Fm-3m HoAs(100) on P63/mmc CrSb(10-11)
functional: ML-r2SCAN+rVV10
ΔΦ (HoAs relative to CrSb): 0.45 eV

rock-salt GdSb (100) deposited on fcc Pt (100), lattice match 3
functional: ML-r2SCAN+rVV10
ΔΦ (GdSb relative to Pt): -1.77 eV

cubic SrMg (111) deposited on CsCl-type NdHg (100)
functional: ML-r2SCAN+rVV10
ΔΦ (SrMg relative to NdHg): -0.63 eV

Fm-3m Pt(110) on Fm-3m TiC(100), fit 2
functional: ML-r2SCAN+rVV10
ΔΦ (Pt relative to TiC): 0.89 eV

P4/mmm CoPt(100) on Fm-3m VH2(111)
functional: ML-r2SCAN+rVV10
ΔΦ (CoPt relative to VH2): 0.08 eV

rock-salt NdS (100) deposited on orthorhombic TiSi (110)
functional: ML-r2SCAN+rVV10
ΔΦ (NdS relative to TiSi): -1.74 eV

bcc Li (110) deposited on hexagonal Ho (0001)
functional: ML-r2SCAN+rVV10
ΔΦ (Li relative to Ho): -0.15 eV

cubic Fe (111) deposited on tetragonal Hf2Si (211)
functional: ML-r2SCAN+rVV10
ΔΦ (Fe relative to Hf2Si): -0.31 eV